| crystal | space group | theory | result |
|---|---|---|---|
| Zn2NiMn3O8 (zinc nickel manganese oxide) | No. 12 | ML-HSE06 | electronic dielectric constant 5.13 |
| Ga8Al7BiSb8P8 | No. 1 | ML-r²SCAN | ion-clamped dielectric constant (r²SCAN) 11.5 |
| LuMg5BiO8 (lutetium magnesium bismuth oxide) | No. 139 | ML-HSE06 | electronic dielectric constant 4.05 |
| ordered Si0.875Sn0.125O2 | No. 5 | ML-r2SCAN and HSE06 | electronic dielectric constant 2.32 |
| Na2PdF6 (sodium palladium fluoride) | No. 136 | ML-HSE06 | electronic dielectric constant 2.23 |
| ZnBe4O5 | P21 | ML-HSE06 | electronic dielectric constant 3.08 |
| CsCuIn2S4 (cesium copper indium sulfide) | No. 82 | ML-r2SCAN and r2SCAN+rVV10 | electronic dielectric constant 5.93 |
| Mn3OF8 | P-1 | ML-HSE06 | electronic dielectric constant 3.25 |
| SmAlIrO6 (samarium aluminum iridium oxide) | No. 163 | ML-HSE06 | electronic dielectric constant 5.42 |
| Be15NiO16 | P1 | ML-r²SCAN | ion-clamped dielectric constant (r²SCAN) 3.18 |
| MnZrF6 (manganese zirconium fluoride) | No. 148 | ML-HSE06 | electronic dielectric constant 2.09 |
| Gd2O2(CO3) | No. 63 | ML-r²SCAN | ion-clamped dielectric constant (r²SCAN) 3.65 |
| Tl2Si2O5 | No. 155 | ML-r²SCAN | electronic dielectric constant 3.60 |
| VP4O12 | No. 4 | ML-r2SCAN+U and HSE06 | electronic dielectric constant 2.84 |
| AlVO4 (aluminum vanadium oxide) | No. 160 | ML-r²SCAN | electronic dielectric constant 3.16 |
| Rb2GdYSe4 (rubidium gadolinium yttrium selenide) | No. 164 | ML-r²SCAN | ion-clamped dielectric constant (r²SCAN) 5.00 |
| ordered Ga0.875Al0.125Sb | No. 216 | ML-r²SCAN | ion-clamped dielectric constant (r²SCAN) 14.5 |
| AlZnIn3S7 (aluminum zinc indium sulfide) | No. 15 | ML-r2SCAN and r2SCAN+rVV10 | electronic dielectric constant 5.84 |
| Ag2Ga2SiSe6 | No. 9 | ML-r2SCAN and r2SCAN+rVV10 | electronic dielectric constant 7.01 |
| ordered LiBSe1.5S0.5 | No. 80 | ML-r²SCAN | ion-clamped dielectric constant (r²SCAN) 5.57 |
| K4CdCl6 (potassium cadmium chloride) | No. 167 | ML-r2SCAN and r2SCAN+rVV10 | electronic dielectric constant 2.56 |
| Sr2HfAsIrPb | No. 33 | ML-r²SCAN | electronic dielectric constant 13.8 |
| Cs4SbRh2O9 | C2/m | ML-r²SCAN | ion-clamped dielectric constant (r²SCAN) 6.04 |
| CaLaGa3S7 (calcium lanthanum gallium sulfide) | No. 4 | ML-r2SCAN and r2SCAN+rVV10 | electronic dielectric constant 5.49 |
| Sr3LaZnMoO8 | No. 38 | ML-HSE06 | electronic dielectric constant 4.28 |
| ordered Zn0.25Mg0.75O | No. 65 | ML-HSE06 | electronic dielectric constant 3.26 |
| BaZr2W2O11 (barium zirconium tungsten oxide) | No. 63 | ML-r²SCAN | ion-clamped dielectric constant (r²SCAN) 4.04 |
| Sb2P3Te9 | No. 14 | ML-r²SCAN | ion-clamped dielectric constant (r²SCAN) 14.4 |
| NaMgSCl | No. 70 | ML-r2SCAN and r2SCAN+rVV10 | electronic dielectric constant 3.28 |
| Ga2GeS | No. 122 | ML-HSE06 | electronic dielectric constant 10.4 |
| LiLa2ReO6 | P21/c | ML-HSE06 | electronic dielectric constant 4.77 |
| NaSnN (sodium tin nitride) | No. 186 | ML-r²SCAN | ion-clamped dielectric constant (r²SCAN) 7.40 |